Learned estimates of DFT results for known or invented materials (not simulated directly)

Calculations on monoclinic barium vanadium sulfide (Ba3V2S8) (C2/c, no. 15) with ML-HSE yield a predicted band gap of 2.13 eV.
With ML-HSE, we obtain for rhombohedral Sr-La-Zr-Pd compound SrLaZrPd9 (R3, no. 146) a predicted band gap of 0.00 eV.
Calculations on triclinic B4H12Cu3N20 (P-1, no. 2) with ML-HSE yield a predicted band gap of 2.04 eV.
Calculations on K5Na5Er8Si8O32F2 (I-4) with ML-HSE (remark: 4f levels left out) yield a predicted band gap of 6.54 eV.
Calculations on monoclinic Na2Si2O5·10H2O (C2, no. 5) with ML-HSE yield a predicted band gap of 6.57 eV.
Calculations on orthorhombic cesium nickel niobium selenide (CsNiNbSe3) (Cmcm, no. 63) with ML-HSE yield a predicted band gap of 0.07 eV.
Calculations on monoclinic Li2ErSbBr6 (C2, no. 5) with ML-HSEsol (remark: 4f levels left out) yield a predicted band gap of 2.66 eV.
With ML-HSE, we obtain for monoclinic zirconium niobium telluride (Zr2NbTe4) (C2/m, no. 12) a predicted band gap of 0.00 eV.
With ML-HSE, we obtain for monoclinic Cs6FeSb5S12 (C2, no. 5) a predicted band gap of 2.15 eV.
Calculations on monoclinic AgBiTePd2 (P21/c, no. 14) with ML-HSE yield a predicted band gap of 0.00 eV.
Calculations on orthorhombic AlOF (Ama2, no. 40) with ML-G0W0 with spin-orbit coupling yield a predicted band gap of 9.20 eV.
Calculations on hexagonal silver hafnium bromide (Ag2HfBr6) (P-62m, no. 189) with ML-GW (G0W0 from r²SCAN) yield a predicted band gap of 3.95 eV.
With ML-HSE06 with spin-orbit coupling, we obtain for ZrBe8Sn7As16 (I-4) a predicted band gap of 1.17 eV.
Calculations on monoclinic C4H16Cl4CuN2O2 (C2/c, no. 15) with ML-HSE yield a predicted band gap of 3.06 eV.
Calculations on monoclinic K7Sc8SbSe18 (C2/m, no. 12) with ML-HSE yield a predicted band gap of 0.85 eV.
Calculations on tetragonal magnesium cobalt chromium oxide (MgCoCrO4) (P4122, no. 91) with ML-HSE yield a predicted band gap of 2.98 eV.
With ML-HSE, we obtain for triclinic Ac2SiF2 (P-1, no. 2) a predicted band gap of 0.76 eV.
With ML-HSE, we obtain for tetragonal barium copper gold oxide (Ba4CuAu4O11) (I-42d, no. 122) a predicted band gap of 2.93 eV.
Calculations on Tl4TiSnO6 (P21/c) with ML-HSE yield a predicted band gap of 2.20 eV.
Calculations on orthorhombic thallium cobalt neptunium sulfide (TlCoNpS3) (Cmcm, no. 63) with ML-HSE yield a predicted band gap of 1.46 eV.
With ML-HSE, we obtain for monoclinic zirconium niobium nitride (Zr6NbN8) (Cm, no. 8) a predicted band gap of 0.00 eV.
Calculations on cubic BaZn3Si4O12 (Im-3, no. 204) with ML-HSE yield a predicted band gap of 5.04 eV.
Calculations on Ba3Ca3Ga5Sn5Ru2 (P4mm) with ML-HSE yield a predicted band gap of 0.00 eV.
With ML-HSE, we obtain for monoclinic nickel tin rhodium oxide (Ni8SnRh2O13) (P21/m, no. 11) a predicted band gap of 2.95 eV.
Calculations on monoclinic yttrium indium gallium sulfide (YIn2GaS6) (C2/c, no. 15) with ML-HSE yield a predicted band gap of 2.62 eV.
With ML-HSE, we obtain for orthorhombic potassium sodium thallium chloride (K2NaTlCl6) (Cmc21, no. 36) a predicted band gap of 3.46 eV.
With ML-HSE, we obtain for triclinic Ge7IrO16 (P1, no. 1) a predicted band gap of 2.40 eV.
Calculations on NaLiBF5 (C2/c) with ML-HSE yield a predicted band gap of 10.00 eV.
With ML-HSE, we obtain for SrCaF4 (I41/amd) a predicted band gap of 9.27 eV.
Calculations on orthorhombic In2GeAs2Se2S4 (I212121, no. 24) with ML-HSE yield a predicted band gap of 2.21 eV.
Calculations on triclinic gadolinium aluminum sulfide (GdAlS3) (P-1, no. 2) with ML-PBE0 yield a predicted band gap of 3.99 eV.
With ML-DD-RSH-CAM with spin-orbit coupling, we obtain for tetragonal Ga2SeS2 (I41md, no. 109) a predicted band gap of 4.04 eV.